Approximate values from a learned model for known or invented materials (not calculations):

| compound | functional | remark | result |
|---|---|---|---|
| Fm-3m NaF(100) grown on P2₁2₁2₁ As₂O₅(110) | ML-r²SCAN+rVV10 with HSE06 band edges | - | valence band step from As₂O₅ to NaF -0.79 eV |
| Fm-3m LiI(100) grown on P6₃/mmc WSe₂(0001) | ML-r²SCAN+rVV10 with HSE06 band edges | - | valence band step from WSe₂ to LiI -1.10 eV |
| Pnma MoO₃(100) grown on I-42d AgInS₂(101), fit 2 | ML-r²SCAN+rVV10 with HSE06 band edges | - | valence band step from AgInS₂ to MoO₃ -2.40 eV |
| R-3m KDyS₂(10-14) grown on C2/m Al₂O₃(100) | ML-r²SCAN+rVV10 with HSE06 band edges | 4f levels left out | valence band step from Al₂O₃ to KDyS₂ 2.30 eV |
| Fm-3m CaSe(100) on I4/mcm BaTe2(100) | ML-r²SCAN+rVV10 with HSE06 band edges | - | valence band step from BaTe₂ to CaSe -1.15 eV |
| R-3c RhF₃(0001) grown on P6₃/mmc WSe₂(0001) | ML-r²SCAN+rVV10 with HSE06 band edges | - | valence band step from WSe₂ to RhF₃ -1.34 eV |
| Fm-3m Mg₂Si(111) grown on F-43m AlAs(110) | ML-r²SCAN+rVV10 with HSE06 band edges | - | valence band step from AlAs to Mg₂Si 0.76 eV |
| Pmn21 Cu2ZnSiS4(110) on Pm-3m BaZrO3(100) | ML-r²SCAN+rVV10 with HSE06 band edges | - | valence band step from BaZrO₃ to Cu₂ZnSiS₄ 1.49 eV |
| Pnma Na₂S₅(110) grown on P3₁21 B₂O₃(01-11) | ML-r²SCAN+rVV10 with HSE06 band edges | - | valence band step from B₂O₃ to Na₂S₅ 4.22 eV |
| Pmn2₁ Cu₂HgSiSe₄(010) grown on I4mm BaSrTi₂O₆(110) [perovskite (100)] | ML-r²SCAN+rVV10 with HSE06 band edges | - | valence band step from BaSrTi₂O₆ to Cu₂HgSiSe₄ 1.40 eV |
| R-3m KNdTe₂(10-14) grown on P-3m1 CaCd₂P₂(0001) | ML-r²SCAN+rVV10 with HSE06 band edges | 4f levels left out | valence band step from CaCd₂P₂ to KNdTe₂ -0.57 eV |
| Pna2₁ CdP₂(100) grown on 4H SiC(0001)A | ML-r²SCAN+rVV10 with HSE06 band edges | - | valence band step from SiC to CdP₂ 0.59 eV |
| I-42d CuPN₂(101) grown on P4/nmm PrOBr(001) | ML-r²SCAN+rVV10 with HSE06 band edges | 4f levels left out | valence band step from PrOBr to CuPN₂ 1.73 eV |
| Pm-3m ScF₃(110) grown on Pm-3m BaSnO₃(100), fit 3 | ML-r²SCAN+rVV10 with HSE06 band edges | - | valence band step from BaSnO₃ to ScF₃ -3.08 eV |
| Pnma MoO₃(100) grown on Fd-3m C(100) | ML-r²SCAN+rVV10 with HSE06 band edges | - | valence band step from C to MoO₃ -1.19 eV |
| Fdd2 Ba₃P₄(010) grown on R-3m NaErS₂(0001) | ML-r²SCAN+rVV10 with HSE06 band edges | 4f levels left out | valence band step from NaErS₂ to Ba₃P₄ 1.77 eV |
| Pca2₁ HfO₂(110) grown on Pm-3m CsCl(110), fit 2 | ML-r²SCAN+rVV10 with HSE06 band edges | - | valence band step from CsCl to HfO₂ 0.60 eV |
| P-31m CdAs₂O₆(10-12) grown on P4mm BaTiO₃(110) | ML-r²SCAN+rVV10 with HSE06 band edges | - | valence band step from BaTiO₃ to CdAs₂O₆ -0.87 eV |
| Pnnm RuSb₂(010) grown on Cmce P(010) | ML-r²SCAN+rVV10 with HSE06 band edges | - | valence band step from P to RuSb₂ -0.63 eV |
| P63/mmc AgAlO2(10-10) on I-42d AgAlS2(101) | ML-r²SCAN+rVV10 with HSE06 band edges | - | valence band step from AgAlS₂ to AgAlO₂ -1.02 eV |
| Pnma NdRhO₃(100) grown on P4mm BaTiO₃(100), fit 2 | ML-r²SCAN+rVV10 with HSE06 band edges | 4f levels left out | valence band step from BaTiO₃ to NdRhO₃ 1.16 eV |
| F-43m BP(110) grown on Pnma NdRhO₃(100) | ML-r²SCAN+rVV10 with HSE06 band edges | 4f levels left out | valence band step from NdRhO₃ to BP 0.90 eV |
| Fm-3m BaSe(100) grown on F-43m GaP(110) | ML-r²SCAN+rVV10 with HSE06 band edges | - | valence band step from GaP to BaSe -0.36 eV |
| I4₁/amd ZrSiO₄(100) grown on Fm-3m KI(100) | ML-r²SCAN+rVV10 with HSE06 band edges | - | valence band step from KI to ZrSiO₄ -2.06 eV |
| Cc Cu₂SiSe₃(010) grown on I-42m Cu₂CdSiTe₄(001), fit 2 | ML-r²SCAN+rVV10 with HSE06 band edges | - | valence band step from Cu₂CdSiTe₄ to Cu₂SiSe₃ -0.41 eV |
| R-3 ZnGeO₃(0001) grown on P4₁2₁2 TeO₂(101) | ML-r²SCAN+rVV10 with HSE06 band edges | - | valence band step from TeO₂ to ZnGeO₃ 0.01 eV |
| Pnma CaSnO₃(001) grown on P-3m1 SrMg₂Sb₂(10-11) | ML-r²SCAN+rVV10 with HSE06 band edges | - | valence band step from SrMg₂Sb₂ to CaSnO₃ -3.57 eV |
| Pn-3m SiC2N4(111) on P4/nmm Bi2OS2(001) | ML-r²SCAN+rVV10 with HSE06 band edges | - | valence band step from Bi₂OS₂ to SiC₂N₄ -1.15 eV |
| P4mm PbTiO3(100) on Pmc21 AlGaN2(100) [wurtzite (11-20)] | ML-r²SCAN+rVV10 with HSE06 band edges | - | valence band step from AlGaN₂ to PbTiO₃ -0.22 eV |
| F-43m ScPtSb(110) grown on I-42d CuInSe₂(110) | ML-r²SCAN+rVV10 with HSE06 band edges | - | valence band step from CuInSe₂ to ScPtSb 1.01 eV |
| Fm-3m K₂O(111) grown on Fddd RuAl₂(001) | ML-r²SCAN+rVV10 with HSE06 band edges | - | valence band step from RuAl₂ to K₂O -0.57 eV |
| P-6m2 InSe(0001) grown on I4/mmm Sr₂TiO₄(001), fit 2 | ML-r²SCAN+rVV10 with HSE06 band edges | - | valence band step from Sr₂TiO₄ to InSe -0.42 eV |